This document contains no calculations or measurements, only machine-learned estimates of what each named method would give. Some random noise has been added.

What does surrogate DFT-r2SCAN give for the film-substrate work of separation (including relaxation, with the impurity remaining on the surface where it is more stable) of Zr-terminated ZrB$_{2}$ (0001) (aluminium diboride structure) coated with Ba (110), with F at a dose of 7.7e14 cm^-2 at the boundary (remark: not checked against measurements)? 1.30 J/m².
[surrogate DFT-r2SCAN] The relaxed adhesion energy (work per area to split the interface, minimized over which surface keeps the impurity) for an interface holding 1.67 ML of O between Ba (110) and MoC (10-10) (tungsten carbide structure) (remark: not checked against measurements) is 0.01 J/m².
Surrogate DFT-r2SCAN | the In (101)/TiN (110) (rock salt structure) stack with Cl at an areal density of 2.0 nm^-2 between the layers (remark: not checked against measurements) | relaxed separation work | 1.1 J/m²
The value we adopt for the surrogate r2SCAN+rVV10 relaxed work of separation (cost per unit area of detaching the film, with the impurity on the more favourable face) of a layer of Ni (001) on a substrate of Nb$_{2}$O$_{5}$ (110) (B-type pentoxide structure) with O at 1/2 monolayer coverage sandwiched between them (remark: this method failed a lab check: a work of adhesion's change between two substrates) is about 1.01 J/m².
Note that the surrogate DFT-r2SCAN work of separation after relaxation for the interface between Au (111) and B-terminated NbB$_{2}$ (0001) (aluminium diboride structure) containing 1.2e15 C atoms per square centimetre (remark: not checked against measurements) is 0.23 J/m².
Evaluating the relaxed separation work for the Au (111)/B-terminated TiB$_{2}$ (0001) (aluminium diboride structure) junction incorporating 0.14 ML of C (remark: this method has passed no lab check, and failed one on pairs that react) with surrogate r2SCAN+rVV10 gives 2.8 J/m².
For a system consisting of an overlayer of K (110) on TiSi (001) (FeB structure) with O at a coverage of 0.57 ML at the buried interface (remark: this method has passed no lab check, and failed one on pairs that react), the surrogate r2SCAN+rVV10 interfacial work of separation is about 1.01 J/m².
Checked the surrogate r2SCAN+rVV10 relaxed adhesion energy (work per area to split the interface, minimized over which surface keeps the impurity) for the CuPd (110)/SiO$_{2}$ (111) (α-cristobalite structure) interface after the addition of H at 4.8 atoms per nm² (remark: this method failed a lab check: a work of adhesion's change between two substrates) and got 0.76 J/m².
